At the ML-r2SCAN with HSE06 band edges level, La2Ni3 on ZnS(001) (remark: this method failed a lab check) shows an n-type SBH of 0.71 eV.